# Values estimated by a neural network

* triclinic AlFeTe₂O₇ [P1̄], gold dopant on an iron site, in the growth regime where the defect forms most readily: ML-r²SCAN with HSE06 band edges (remark: further charges may be stable) formation energy for EF in the middle of the band gap 2.18 eV